Learned estimates of DFT results:

| Formula | Symmetry | Case | Method | Work function φ [eV] |
|---|---|---|---|---|
| Sb8Se9 | R-3m | (10-14) surface | ML-r²SCAN+rVV10 | 4.39 |